# Properties predicted by machine learning (not first-principles results)

At the ML-r2SCAN+U level, Gd2VO5 (C2/c) shows a conduction-band effective mass of 10 mₑ.
According to ML-r2SCAN+rVV10, Br4 Cu1 In1 (P-42c) has a conduction-band effective mass of 0.3 mₑ.
According to ML-DFT (r2SCAN), Al1 Sb1 Te1 Zn1 (Pmc2_1) has a conduction-band effective mass of 0.26 mₑ.
According to ML-r2SCAN+rVV10, Ca6 H8 N1 O9 S1 Sc1 (P-1) has a conduction-band effective mass of 1.0 mₑ.
According to ML-r2SCAN+rVV10, BaAu2Te2 (Fddd) has a conduction-band effective mass of 0.3 mₑ.
At the ML-DFT (r2SCAN) level, As3 Cs2 Ga1 O10 (P2_1/c) shows a conduction-band effective mass of 0.5 mₑ.
At the ML-DFT (r2SCAN) level, Ge2 K1 Lu1 O6 (Pnma) shows a conduction-band effective mass of 0.5 mₑ.
At the ML-r2SCAN+U level, NiTeF6 (R-3) shows a conduction-band effective mass of 4 mₑ.